Machine-learning estimates (not first-principles results)

Al(001)/Ca-terminated CaSnO3(010) interface by ML-r2SCAN+rVV10 with HSE06 band edges -> electron barrier -0.08 eV
Pb(111)/Li2O(111) interface by ML-r2SCAN+rVV10 with HSE06 band edges -> electron barrier 4.98 eV
Pd(001) on LiF(001) (rock salt structure) by ML-r2SCAN+rVV10 with HSE06 band edges -> electron barrier 6.48 eV
Ce(111)/polar orthorhombic hafnia-structured HfO2(110) interface by ML-r2SCAN+rVV10 with HSE06 band edges -> electron barrier 1.65 eV